Surrogate-model predictions for possibly hypothetical materials (not simulated directly):

Task: estimate the ML-r2SCAN+rVV10 result for Ru(0001) on YVO4(100) (zircon structure).
Answer: separation between the metal and substrate slabs 1.89 angstrom

Task: estimate the ML-r2SCAN+rVV10 result for Ir(001) on top of VC(110).
Answer: separation between the metal and substrate slabs 1.61 angstrom

Q: What does ML-r2SCAN+rVV10 give for Ni(001) on top of NbSi₂(112̄1)?
A: The separation between the metal and substrate slabs is 1.60 angstrom.

Q: What does ML-r2SCAN+rVV10 give for Mg(0001) on top of ReO₃(110)?
A: The separation between the metal and substrate slabs is 0.88 angstrom.

Q: What does ML-r2SCAN+rVV10 give for Ir(001) on top of Ta₂C(011̄1)?
A: The separation between the metal and substrate slabs is 2.04 angstrom.

Task: estimate the ML-r2SCAN+rVV10 result for Sn(100) on top of tetragonal zirconia-type ZrO₂(101).
Answer: separation between the metal and substrate slabs 2.40 angstrom

Task: estimate the ML-r2SCAN+rVV10 result for Ti(0001) on top of β-silicon nitride-type Si₃N₄(0001).
Answer: separation between the metal and substrate slabs 1.44 angstrom

Task: estimate the ML-r2SCAN+rVV10 result for Al3Sc(111) on PbO(001) (litharge structure).
Answer: separation between the metal and substrate slabs 2.88 angstrom

Q: What does ML-r2SCAN+rVV10 give for TiN(001) on TiSi(001) (FeB structure)?
A: The separation between the metal and substrate slabs is 1.98 angstrom.

Q: What does ML-r2SCAN+rVV10 give for Cu(111) on ZrO2(210) (polar orthorhombic hafnia structure)?
A: The separation between the metal and substrate slabs is 1.84 angstrom.

Q: What does ML-r2SCAN+rVV10 give for Tl(0001) on top of LaScO₃(001)?
A: The separation between the metal and substrate slabs is 2.52 angstrom.

Q: What does ML-r2SCAN+rVV10 give for Ni(001) on top of MoC(101̄0)?
A: The separation between the metal and substrate slabs is 1.50 angstrom.

Task: estimate the ML-r2SCAN+rVV10 result for Ni(001) on top of BeAl₂O₄(101).
Answer: separation between the metal and substrate slabs 1.33 angstrom

Q: What does ML-r2SCAN+rVV10 give for Bi(0001) on top of NiSi(011)?
A: The separation between the metal and substrate slabs is 1.98 angstrom.

Q: What does ML-r2SCAN+rVV10 give for W(110) on top of ScN(001)?
A: The separation between the metal and substrate slabs is 2.11 angstrom.

Q: What does ML-r2SCAN+rVV10 give for Ni(111) on CaTiO3(001) (orthorhombic perovskite structure)?
A: The separation between the metal and substrate slabs is 1.63 angstrom.

Task: estimate the ML-r2SCAN+rVV10 result for RuAl(110) on top of SnO₂(101).
Answer: separation between the metal and substrate slabs 1.38 angstrom

Task: estimate the ML-r2SCAN+rVV10 result for Mg(0001) on top of Pd-terminated PdCoO₂(0001).
Answer: separation between the metal and substrate slabs 1.80 angstrom

Task: estimate the ML-r2SCAN+rVV10 result for V(110) on top of C49-type TiSi₂(010).
Answer: separation between the metal and substrate slabs 1.78 angstrom

Task: estimate the ML-r2SCAN+rVV10 result for Tl(0001) on top of LaOBr(001).
Answer: separation between the metal and substrate slabs 3.44 angstrom

Task: estimate the ML-r2SCAN+rVV10 result for Sr(111) on top of Nb-terminated NbB₂(0001).
Answer: separation between the metal and substrate slabs 2.99 angstrom

Q: What does ML-r2SCAN+rVV10 give for TiN(001) on ZrO2(001) (baddeleyite structure)?
A: The separation between the metal and substrate slabs is 1.91 angstrom.

Q: What does ML-r2SCAN+rVV10 give for NiAl(110) on YAlO3(010) (orthorhombic perovskite structure)?
A: The separation between the metal and substrate slabs is 1.75 angstrom.

Task: estimate the ML-r2SCAN+rVV10 result for Y(0001) on top of O-terminated PtCoO₂(0001).
Answer: separation between the metal and substrate slabs 1.38 angstrom

Task: estimate the ML-r2SCAN+rVV10 result for RuAl(110) on top of PtSi(210).
Answer: separation between the metal and substrate slabs 1.76 angstrom

Q: What does ML-r2SCAN+rVV10 give for Sr(001) on top of TiSi-terminated Ti₅Si₃(101̄1)?
A: The separation between the metal and substrate slabs is 1.93 angstrom.

Q: What does ML-r2SCAN+rVV10 give for Ga(010) on top of Pd-terminated PdCoO₂(0001)?
A: The separation between the metal and substrate slabs is 1.86 angstrom.

Q: What does ML-r2SCAN+rVV10 give for Cr(110) on top of C-terminated WC(0001)?
A: The separation between the metal and substrate slabs is 1.32 angstrom.

Q: What does ML-r2SCAN+rVV10 give for In(101) on top of AlF₃(112̄0)?
A: The separation between the metal and substrate slabs is 2.90 angstrom.

Q: What does ML-r2SCAN+rVV10 give for Cu₃Au(111) on top of TiC(001)?
A: The separation between the metal and substrate slabs is 2.09 angstrom.

Task: estimate the ML-r2SCAN+rVV10 result for K(110) on top of MoN(0001).
Answer: separation between the metal and substrate slabs 1.88 angstrom

Q: What does ML-r2SCAN+rVV10 give for Au(001) on top of CaCO₃(101̄4)?
A: The separation between the metal and substrate slabs is 2.42 angstrom.